Calculated results with some random noise added

1. monoclinic HfO2, Ca on Hf's site next to Si on Hf's site: approximate HSE06 (remark: some electrons of Ca_Hf–Si_Hf(-3) may be the host's own) energy of the -2/-3 transition above the valence band top 5.42 eV